{"formula": "orthorhombic Pd7Se4(100) covered by cubic Cs2PtCl6(100)", "xc": "ML-r2SCAN+rVV10", "remark": "this method failed a lab check", "work of separation [J/m²]": 0.44}